| Crystal | Space group | Functional | Volume [Å³/atom] |
|---|---|---|---|
| Rb8K4CuAg5BiTa5Te24 | F222, #22 | ML-r2SCAN+rVV10 | 37.1 |